Machine-learning estimates, not calculations

ML-estimated r2SCAN+rVV10 gives Pnma MoGe2(001) on I-4 BPO4(100) (remark: this method failed a lab check: work of separation) a work of interfacial separation of 0.54 J m-2. ML-estimated r2SCAN+rVV10 predicts that CuZn(110) in contact with rock salt-type NaF(001) (remark: this method failed a lab check: a work of adhesion's change between two substrates) has a work of separation (WoS) of 0.36 J m-2. ML-estimated r2SCAN+rVV10 gives Tb(10$\bar{1}$0) on a ZrS(001) substrate a work of interfacial separation of 1.97 J m-2. ML-estimated r2SCAN+rVV10 gives ZrSiSe(001) on a Th(111) substrate a work of interfacial separation of 1.67 J m-2. ML-estimated r2SCAN+rVV10 predicts that Ta$_{3}$B$_{2}$(111) on a MnSb(10$\bar{1}$0) substrate has a work of interfacial separation of 2.87 J m-2. ML-estimated r2SCAN+rVV10 gives P63/mmc Ta3AlC2(0001) on Pm-3m HoTl(100) a work of interfacial separation of 3.51 J m-2. ML-estimated r2SCAN+rVV10 gives Mo(100) on a V$_{3}$Sb(100) substrate a work of interfacial separation of 4.95 J m-2. ML-estimated r2SCAN+rVV10 predicts that ZrSi$_{2}$(021) on a Ta(100) substrate has a work of interfacial separation of 4.08 J m-2. ML-estimated r2SCAN+rVV10 gives trigonal La$_{2}$O$_{3}$(0001) on a KBr(100) substrate a work of interfacial separation of 0.33 J m-2. ML-estimated r2SCAN+rVV10 gives Nb$_{3}$Sn(110) on a CaF$_{2}$(110) substrate (remark: this method failed a lab check: work of separation) a work of interfacial separation of 1.01 J m-2. ML-estimated r2SCAN+rVV10 gives Ni$_{3}$Si(100) on a Li(110) substrate a work of interfacial separation of 2.54 J m-2. ML-estimated r2SCAN+rVV10 predicts that Gd$_{2}$BiO$_{2}$(101) on an Ag(110) substrate has a work of interfacial separation of 1.16 J m-2. ML-estimated r2SCAN+rVV10 gives P63/mmc WB2(0001) on Pn-3m Cu2O(111) (remark: this method failed a lab check: work of separation) a work of interfacial separation of 3.76 J m-2. ML-estimated r2SCAN+rVV10 gives MgF$_{2}$(110) on a PtO$_{2}$(110) substrate a work of interfacial separation of 1.99 J m-2. ML-estimated r2SCAN+rVV10 predicts that Pm-3m ScPt(110) on I41/amd HfSiO4(101) (remark: this method failed a lab check: work of separation) has a work of interfacial separation of 2.24 J m-2. ML-estimated r2SCAN+rVV10 predicts that Mo(111) on a Sc$_{2}$C(0001) substrate has a work of interfacial separation of 3.01 J m-2. ML-estimated r2SCAN+rVV10 gives Fm-3m Co(100) on F-43m BAs(100) (remark: this method failed a lab check: work of separation) a work of interfacial separation of 3.68 J m-2. ML-estimated r2SCAN+rVV10 predicts that HfW$_{2}$(111) on a NbB$_{2}$(0001) substrate has a work of interfacial separation of 7.44 J m-2. ML-estimated r2SCAN+rVV10 gives Hf$_{3}$Al$_{3}$C$_{5}$(0001) on a Nb(110) substrate a work of interfacial separation of 3.37 J m-2. ML-estimated r2SCAN+rVV10 gives Ca$_{4}$Sb$_{2}$O(001) on a ZnGa$_{2}$S$_{4}$(100) substrate a work of interfacial separation of 0.36 J m-2. ML-estimated r2SCAN+rVV10 gives LiTaO$_{3}$(11$\bar{2}$0) on a TlF(100) substrate a work of interfacial separation of 0.36 J m-2. ML-estimated r2SCAN+rVV10 predicts that Ru$_{5}$Si$_{3}$(010) on a ThNi$_{2}$(10$\bar{1}$0) substrate has a work of interfacial separation of 4.91 J m-2. ML-estimated r2SCAN+rVV10 gives CoSn(20$\bar{2}$1) on a Cr$_{2}$AlC(0001) substrate a work of interfacial separation of 3.96 J m-2. ML-estimated r2SCAN+rVV10 predicts that SrNb$_{4}$O$_{6}$(001) on a ZrSiO$_{4}$(110) substrate (remark: this method failed a lab check: work of separation) has a work of interfacial separation of 1.2 J m-2. ML-estimated r2SCAN+rVV10 gives Pnma YScO3(001) on Fm-3m RbCl(110) a work of interfacial separation of 0.63 J m-2. ML-estimated r2SCAN+rVV10 gives ZrSi$_{2}$(021) on a Bi$_{2}$O$_{3}$(010) substrate (remark: this method failed a lab check: work of separation) a work of interfacial separation of 0.84 J m-2. ML-estimated r2SCAN+rVV10 gives BiTaO$_{4}$(010) on a polar orthorhombic ZrO$_{2}$(210) substrate a work of interfacial separation of 1.15 J m-2. ML-estimated r2SCAN+rVV10 predicts that TmTl(111) on an IrGe(001) substrate has a work of interfacial separation of 2.93 J m-2. ML-estimated r2SCAN+rVV10 predicts that P4/mmm MnPd(001) on Fm-3m DyH2(110) has a work of interfacial separation of 1.99 J m-2. ML-estimated r2SCAN+rVV10 predicts that LaZn(110) on a GdAlO$_{3}$(100) substrate (remark: this method failed a lab check: work of separation) has a work of interfacial separation of 1.7 J m-2. ML-estimated r2SCAN+rVV10 predicts that Nb$_{2}$Se$_{3}$(10$\bar{1}$) on a MgAu(110) substrate has a work of interfacial separation of 0.88 J m-2. ML-estimated r2SCAN+rVV10 predicts that WSe$_{2}$(0001) on a RbAgO(110) substrate has a work of interfacial separation of 0.38 J m-2.